Estimates, from a fitted model

Each compound, then its ML-estimated thermal conductivity [W/(m K)]
Cs<sub>2</sub>PbBr<sub>2</sub>Cl<sub>2</sub> 0.388
La<sub>3</sub>TaO<sub>7</sub> 1.32
CaP<sub>2</sub>Ir<sub>2</sub>O<sub>10</sub> 3.78
N<sub>2</sub>H<sub>10</sub>AsSe<sub>4</sub>F 0.99
LaMg<sub>2</sub>Sb<sub>2</sub> 3.89
Ag8SnTe6 0.268
EuAgSO 1.77
Li<sub>5</sub>La<sub>3</sub>W<sub>7</sub>O<sub>28</sub> 2.23
CaLa<sub>6</sub>Bi<sub>2</sub> 3.06
Co<sub>5</sub>GaP 17.6
Ta2PtS6 14.9
Tl<sub>3</sub>AsO<sub>3</sub> 0.77
Zn0.9Fe0.1S 4.79
TaSe<sub>0.86</sub>Te<sub>1.14</sub> 4.98
TiAs<sub>2</sub>Te<sub>6</sub> 1.81
NaTi<sub>2</sub>(AsO<sub>4</sub>)<sub>3</sub> 3.02
KSiTe<sub>2</sub> 1.22
Mg3Te2O 2.46
La<sub>0.19</sub>Nd<sub>0.81</sub>Sb 4.09
SrFPbSbS<sub>3</sub> 0.72
Cs<sub>2</sub>InLuF<sub>8</sub> 1.31
Sr<sub>0.9</sub>Ba<sub>0.1</sub>I<sub>2</sub> 0.67
KCu3Se2 0.76
KLu(TeO<sub>4</sub>)<sub>2</sub> 3.05